C8H10FeBr4O6S2 (space group P-1)
functional: ML-r2SCAN+rVV10 shifted to the HSE06 gap
α at 589 nm (direct transitions only): 0.0 per μm

Bi2Te2S (space group Pnma)
functional: ML-r2SCAN shifted to the HSE06 gap+SOC
α at 589 nm (direct transitions only): 63.5 per μm

Tl3VS4 (space group C2)
functional: ML-r2SCAN+rVV10 shifted to the HSE06 gap
α at 589 nm (direct transitions only): 0.0 per μm

Cd(OH)Br (space group P-3m1)
functional: ML-r2SCAN shifted to the HSE06 gap
α at 589 nm (direct transitions only): 0.0 per μm

Ba2GeS4 (space group P21/m)
functional: ML-r2SCAN+rVV10 shifted to the HSE06 gap
α at 589 nm (direct transitions only): 0.0 per μm

Sc2Ge2O7 (space group P43212)
functional: ML-r2SCAN shifted to the HSE06 gap
α at 589 nm (direct transitions only): 0.0 per μm

C12H15AsO4S (space group P-1)
functional: ML-r2SCAN+rVV10 shifted to the HSE06 gap
α at 589 nm (direct transitions only): 0.0 per μm

C30H22Ta8O2 (space group P-1)
functional: ML-r2SCAN+rVV10 shifted to the HSE06 gap
α at 589 nm (direct transitions only): 0.6 per μm

Ag2CdSiTe3Po (space group Cm)
functional: ML-r2SCAN+rVV10 shifted to the HSE06 gap
α at 589 nm (direct transitions only): 13.9 per μm

Ca3La4Mn6CuTe16Ir2 (space group P-1)
functional: ML-r2SCAN shifted to the HSE06 gap
α at 589 nm (direct transitions only): 15.8 per μm

BiAl2N3 (space group Cc)
functional: ML-r2SCAN shifted to the HSE06 gap
α at 589 nm (direct transitions only): 0.2 per μm

Rb2Zn2(CrO4)3 (space group P213)
functional: ML-r2SCAN shifted to the HSE06 gap
α at 589 nm (direct transitions only): 0.0 per μm

Sc2(CN2)3 (space group R-3c)
functional: ML-r2SCAN shifted to the HSE06 gap
α at 589 nm (direct transitions only): 0.0 per μm

C18H20N6O10 (space group C2)
functional: ML-r2SCAN+rVV10 shifted to the HSE06 gap
α at 589 nm (direct transitions only): 0.0 per μm

K2YNpS4 (space group P2/m)
functional: ML-r2SCAN+rVV10 shifted to the HSE06 gap
α at 589 nm (direct transitions only): 5.5 per μm

BiGaAl2Te6 (space group C2/c)
functional: ML-r2SCAN+rVV10 shifted to the HSE06 gap
α at 589 nm (direct transitions only): 9.5 per μm